Surrogate-model predictions

{"formula": "orthorhombic ZrTe5(010) on cubic ZnSe(111)A", "xc": "ML-r²SCAN+rVV10", "remark": "this method failed a lab check: work of separation", "work of interfacial separation [J m⁻²]": 0.3}
{"formula": "Pmmn Cu3Al(001) on P63/mmc Hf2S(0001)", "xc": "ML-r²SCAN+rVV10", "work of interfacial separation [J m⁻²]": 3.7}
{"formula": "cubic FeRh(111) on cubic FeNi3(111)", "xc": "ML-r²SCAN+rVV10", "work of interfacial separation [J m⁻²]": 4.2}
{"formula": "Cmcm LaRh(010) on P21/m HfTe3(001)", "xc": "ML-r²SCAN+rVV10", "work of interfacial separation [J m⁻²]": 1.5}
{"formula": "hexagonal Ti(0001) on tetragonal SnO(001)", "xc": "ML-r²SCAN+rVV10", "remark": "this method failed a lab check: work of separation", "work of interfacial separation [J m⁻²]": 1.5}
{"formula": "P63/mmc Nb2GaC(0001) on P-3m1 Co2AlSi2(0001)", "xc": "ML-r²SCAN+rVV10", "work of interfacial separation [J m⁻²]": 4.3}
{"formula": "cubic LaRh2(110) on cubic PbTe(110)", "xc": "ML-r²SCAN+rVV10", "remark": "this method failed a lab check: work of separation", "work of interfacial separation [J m⁻²]": 1.9}
{"formula": "Tl(0001)/Si2N2O(010) interface", "xc": "ML-r²SCAN+rVV10", "remark": "this method failed its lab check", "work of separation (WoS) [J m⁻²]": 0.8}
{"formula": "La(111)/N-terminated tungsten carbide-structured TaN(0001) interface", "xc": "ML-r²SCAN+rVV10", "remark": "this method has passed no lab check, and failed one on pairs that react", "work of separation (WoS) [J m⁻²]": 5.2}
{"formula": "Fd-3m PrPt2(110) on Fm-3m Ir(110)", "xc": "ML-r²SCAN+rVV10", "work of interfacial separation [J m⁻²]": 4.7}
{"formula": "Fm-3m Ag(111) on R-3m Sr3V2O8(01-15)", "xc": "ML-r²SCAN+rVV10", "remark": "this method failed a lab check: work of separation", "work of interfacial separation [J m⁻²]": 0.7}
{"formula": "cubic Li(110) on tetragonal Ba2ZrS4(001)", "xc": "ML-r²SCAN+rVV10", "remark": "this method failed a lab check: work of separation", "work of interfacial separation [J m⁻²]": 0.9}